## Ca6Pt2Ir (Immm)
ML-r2SCAN results
spin polarisation of current: -2 %

## Al3Cu2AgHg3Te5S4 (P21/c)
ML-r2SCAN results
vibrational free energy (1000 K): -463 meV/atom

## LaCoSi₃ (I4mm, #107)
ML-r2SCAN results
Young's modulus: 191 GPa

## RaAl₂Si₂O₈ (C2/c, #15)
ML-r2SCAN shifted to the HSE06 gap results
refractive index at long wavelengths: 1.57

## SiAuBi (P63/mmc)
ML-r2SCAN+rVV10 results
interband ε2 (1 eV): 41

## Tb₁₂Zr₆Ge (Im3̄, #204)
ML-r2SCAN results
states at the Fermi level: 1.1 per eV per atom

## Ba3Al2N4 (Pnna), neutral Ba vacancy, Ba-rich
ML-r2SCAN results
change of net moment: 0.5 μB

## amorphous Hf73Si20Al7 oxide
ML-r2SCAN+rVV10 results
remark: a learned potential made the glass
mean coordination of the cations: 5.7

## BaCa₁₃In₆Hg₂Pt₄ (P4̄2m, #111)
ML-r2SCAN results
elastic constant (C33): 61 GPa

## Sb(0001)/rutile-type RuO₂(101) interface
ML-r2SCAN+rVV10 results
remark: this method failed a lab check
contact angle: 6 degrees

## Mg₂HgCdS₄ (Pmm2, #25), at 300 K
ML-r2SCAN results
lattice thermal diffusivity: 2.1 mm²/s

## Al₂S₂BrF (Cm, #8)
ML-r2SCAN+rVV10 results
predicted least direct gap: 3.7 eV